{"formula": "a-Si0.63Al0.21Mg0.16O1.735", "xc": "ML-r2SCAN+rVV10", "remark": "a learned potential made the glass", "Young's modulus E [GPa]": 82}